Formula	Functional	Remark	eWF [eV]
Al2O3 covered by largely disordered Au3Ca, with 4.5 O/nm² at the interface	ML-r²SCAN	a learned potential made the glass; this method failed a lab check	4.97
Re3Ta on amorphous SiO2	ML-r²SCAN	a learned potential made the glass; this method failed a lab check	4.17
HfO2 covered by La3Ga	ML-r²SCAN	a learned potential made the glass; this method failed a lab check	3.27
ZrO2 covered by AlSi	ML-r²SCAN	a learned potential made the glass; this method failed a lab check	3.66
HfSiO4 covered by largely disordered AlLa	ML-r²SCAN	a learned potential made the glass; this method failed a lab check	3.61
ZrO2 covered by Be3Si	ML-r²SCAN	a learned potential made the glass; this method failed a lab check	3.63
ZrO2 covered by crystalline Ti3HfC4, with 7 O/nm² at the interface	ML-r²SCAN	a learned potential made the glass; this method failed a lab check	3.70
HfO2 covered by crystalline Hf3AuN4	ML-r²SCAN	a learned potential made the glass; this method failed a lab check	4.12
HfO2 covered by VSi	ML-r²SCAN	a learned potential made the glass; this method failed a lab check	4.02
crystalline Mo3TaC4 on amorphous Al2O3 with 4.5 O/nm² between them	ML-r²SCAN	a learned potential made the glass; this method failed a lab check	4.39
HfO2 covered by largely disordered Ni3Hf	ML-r²SCAN	a learned potential made the glass; this method failed a lab check	3.87
HfO2 covered by Be3W, with 2 O/nm² at the interface	ML-r²SCAN	a learned potential made the glass; this method failed a lab check	3.78
ZrO2 covered by Ni3Pt, with 7 O/nm² at the interface	ML-r²SCAN	a learned potential made the glass; this method failed a lab check	5.66
ZrO2 covered by AgCa	ML-r²SCAN	a learned potential made the glass; this method failed a lab check	3.55
crystalline Nb3ZrN4 on amorphous ZrO2	ML-r²SCAN	a learned potential made the glass; this method failed a lab check	3.58
Al2O3 covered by crystalline Sc3Ir	ML-r²SCAN	a learned potential made the glass; this method failed a lab check	3.42